# Surrogate-model predictions for materials that may not exist (not first-principles results)

| Compound | Space group | Functional | Bandwidth of hyperbolic dispersion [eV] |
|---|---|---|---|
| Pd₃Au₂Sb | Cmmm | ML-r2SCAN | 0.000 |